Surrogate-model predictions

formula & space group & system & functional & remark & result \\
\hline
β-Ga2O3 & - & 1NN complex of Nb on the Ga sublattice with a vacant Ga site & ML-predicted HSE06 & shallow levels aren't counted & 0/-1 thermodynamic level (from VBM) 1.49 eV \\
monoclinic ZrO2 & - & interstitially diffusing B with charge +1 & ML-predicted HSE06 & - & activation energy for migration 1.37 eV \\
HfZrO4 & Pc & Ga_Hf substitution paired with an extra, interstitial Mn atom, an ordered alloy & surrogate HSE06 & - & binding energy (attraction positive) for Ga_Hf(-1) + Mn_i(+1) → Ga_Hf–Mn_i(0) 0.93 eV \\
α-Al2O3 & - & Li substituting for Al adjacent to La occupying one Al site & ML-predicted HSE06 & - & pair binding energy at total charge +2 1.13 eV \\
HfO2 & Pca21 & W in place of one Hf atom paired with a H_i interstitial & ML-HSE06 & - & binding energy (positive if they attract) (W_Hf(-6) + H_i(-1) → W_Hf–H_i(-7)) -0.16 eV \\
α-GaN & - & Hf on the Ga sublattice immediately neighbouring Nb on the Ga sublattice & ML-predicted HSE06 & shallow levels aren't counted & +2/+1 charge-state transition energy above the VBM 2.12 eV \\
α-quartz SiO2 & - & Na on Si's site next to Si on O's site & estimated HSE06 & - & charge-conserving binding energy for Na_Si(-3) + Si_O(0) → Na_Si–Si_O(-3) 1.64 eV \\
Ni & - & F on the Ni site paired with a Ni vacancy, fcc & surrogate r2SCAN & - & migration barrier 0.92 eV \\
2H-WSe2 & - & Nb substituting for W beside Al on the W site & ML-estimated HSE06 & - & Fermi-level-dependent binding energy at the conduction band's bottom -1.4 eV \\
SiGe, ordered as zinc blende (the real alloy is random) & - & 1NN complex of a single S atom replacing Ge with a single Sb atom replacing Ge & ML-estimated HSE06 & shallow levels aren't counted & thermodynamic charge transition level (+1/0) from the valence band 1.08 eV \\
β-Si3N4 & P63/m & nearest-neighbor pair of indium replacing a silicon atom and carbon at a nitrogen site & estimated HSE06 & shallow levels aren't counted & -1/-2 charge-state transition energy above the VBM 3.11 eV \\
wurtzite AlN & - & C on Al's site next to Hf on Al's site & ML-HSE06 & - & charge-neutral pair binding energy 2.61 eV \\
zinc-blende CdTe & - & Be on Cd's site next to interstitial N & ML-predicted HSE06 & - & binding energy for Be_Cd(0) + N_i(-1) → Be_Cd–N_i(-1) 0.39 eV \\
bulk hexagonal BN & - & Ge on B's site next to I on N's site & ML-predicted HSE06 & - & binding energy (positive if they attract) (Ge_B(-1) + I_N(+2) → Ge_B–I_N(+1)) 3.59 eV \\
GaP & F-43m & migration of interstitial Sn, zinc-blende, charge 0 & surrogate r2SCAN & - & diffusion barrier 0.86 eV \\
germanium & - & vacancy-mediated Hf_Ge (V_Ge partner), q = +1 & ML-estimated r2SCAN & - & migration enthalpy 1.79 eV \\